melt-quenched amorphous Si-Ta-O (cation ratio Si:Ta = 60:40) / ML-r2SCAN+rVV10 (remark: a learned potential made the glass) / formation energy: -3.0 eV/atom
a-N0.58Al0.21Cu0.11Fe0.1 / ML-r2SCAN (remark: a learned potential made the glass) / formation energy: -0.5 eV/atom
amorphous silicon boron oxynitride (Si0.87B0.13O0.811N0.749) / ML-r2SCAN+rVV10 (remark: a learned potential made the glass) / formation energy: -1.9 eV/atom
amorphous Ni52N36Zr12 / ML-r2SCAN (remark: a learned potential made the glass) / formation energy: -0.2 eV/atom
amorphous B64Mo20Ca16 oxide / ML-r2SCAN+rVV10 (remark: a learned potential made the glass) / formation energy: -2.6 eV/atom
amorphous Si85B15 oxide / ML-r2SCAN+rVV10 (remark: a learned potential made the glass) / formation energy: -2.9 eV/atom
amorphous nitrogen-sulfur (40 at.% N and 60 at.% S, 2.385 g/cm3) / ML-r2SCAN+rVV10 (remark: a learned potential made the glass) / formation energy: 0.1 eV/atom
a-Ta0.43Si0.4Al0.17O2.13 / ML-r2SCAN+rVV10 (remark: a learned potential made the glass) / formation energy: -3.0 eV/atom
melt-quenched amorphous Ta-Ba-Zr-O (cation ratio Ta:Ba:Zr = 65:23:12) / ML-r2SCAN+rVV10 (remark: a learned potential made the glass) / formation energy: -3.2 eV/atom
amorphous Sn83Zr7Zn6In4 oxide / ML-r2SCAN+rVV10 (remark: a learned potential made the glass) / formation energy: -1.9 eV/atom
melt-quenched amorphous Sn-Zr-Ga-O (cation ratio Sn:Zr:Ga = 66:22:12) / ML-r2SCAN+rVV10 (remark: a learned potential made the glass) / formation energy: -2.2 eV/atom
Fe0.38B0.32Cu0.3 metallic glass / ML-r2SCAN (remark: a learned potential made the glass) / formation energy: 0.1 eV/atom
a-Ta0.91Al0.09Ox / ML-r2SCAN+rVV10 (remark: a learned potential made the glass) / formation energy: -3.0 eV/atom
a-Nb0.32As0.25Se0.23Ta0.2 / ML-r2SCAN+rVV10 (remark: a learned potential made the glass) / formation energy: -0.5 eV/atom
amorphous Sb49Bi34Se17 oxide / ML-r2SCAN+rVV10 (remark: a learned potential made the glass) / formation energy: -1.4 eV/atom
amorphous Zn66Al22B12 oxynitride with 19% N / ML-r2SCAN+rVV10 (remark: a learned potential made the glass) / formation energy: -1.8 eV/atom